Rough figures, taken from calculations and perturbed at random

- wurtzite AlN [P63mc], C at a site normally held by N directly beside substitutional Ti on the Al site: approximate HSE06 0/-1 thermodynamic level (from VBM) 4.78 eV
- ZnO [P63mc], migration of interstitial Sn, wurtzite, charge +4: approximate r2SCAN (remark: r2SCAN's barrier changed by +0.32 eV from the smaller supercell to the larger, so it may not be converged in the cell's size; In r2SCAN another form that isn't compact lies up to 0.3 eV below the one that the barrier counts from) migration barrier (within the (0 0 1) plane) 1.73 eV
- α-Al2O3, Hf on Al's site next to Zr on Al's site: approximate HSE06 (remark: some electrons of Hf_Al–Zr_Al(-3) may be the host's own; some electrons of Hf_Al(-2) may be the host's own) complex binding energy, Hf_Al(-2) + Zr_Al(-1) → Hf_Al–Zr_Al(-3) 1.79 eV
- rutile TiO2, substitutional Al on the Ti site next to an empty O lattice site: approximate HSE06 (remark: sensitive to the host's soft mode) binding energy of the +2 complex 0.13 eV
- β-Si3N4, Mg on Si's site next to O on N's site: approximate HSE06 (remark: the host may rearrange around Mg_Si–O_N(-3)) ε(-1/-3) referenced to the valence band edge 5.83 eV
- diamond, Al in interstitial configuration in the +3 charge state: approximate r2SCAN long-range migration barrier (in all three dimensions) 1.75 eV
- Hf0.5Zr0.5O2 in hafnia's polar orthorhombic form, with Hf and Zr in alternate (001) planes, Al substituting for Hf immediately neighbouring C occupying one O site: approximate HSE06 energy gain upon Al_Hf(-1) + C_O(-2) → Al_Hf–C_O(-3) -0.5 eV
- BN [F-43m], carbon replacing a nitrogen atom beside carbon substituting for boron: approximate HSE06 transition level above valence band (+1/0) 0.46 eV